Predictions of a model fitted to DFT for possibly hypothetical materials (not simulated directly).

1. Ag1 Cu1 Fe2 Ga4 Na4 Te12 in Cm: ML-r2SCAN+rVV10 shear modulus 9.8 GPa
2. rhombohedral Ti<sub>5</sub>Al<sub>2</sub>C<sub>3</sub>(0001)/tetragonal niobium phosphide (001): ML-r2SCAN+rVV10 (remark: this method failed a lab check) work of separation 4.66 J/m²
3. glassy B<sub>20</sub>Ga<sub>32</sub>H<sub>24</sub>N<sub>24</sub> (1.911 g/cm3): ML-r2SCAN+rVV10 (remark: a learned potential made the glass) Young's modulus 92 GPa
4. glassy As<sub>80</sub>Ga<sub>18</sub>Sb<sub>2</sub>: ML-r2SCAN with HSE06's shift (remark: a learned potential made the glass; this method failed a lab check) estimated Tauc gap 0.97 eV